{"compound": "monolayer HfSe₂ on a Ni(111) electrode", "method": "ML-r2SCAN+rVV10 with HSE06 band edges", "remark": "this method failed a lab check", "n-type Schottky barrier height [eV]": 0.23}
{"compound": "Sr₄CuFeO₈ (strontium copper iron oxide)", "space_group": "Cmmm", "system": "(010) slab", "method": "ML-r²SCAN", "specific surface energy [J/m²]": 0.66}
{"compound": "CoAl(110) on top of MgGa₂O₄(001)", "method": "ML-r2SCAN+rVV10 with HSE06 band edges", "n-type Schottky barrier height [eV]": 1.36}
{"compound": "Zn", "space_group": "Fm-3m", "system": "dilute Pd solute", "method": "ML-r²SCAN", "enthalpy of solution from the pure element [eV]": -0.98}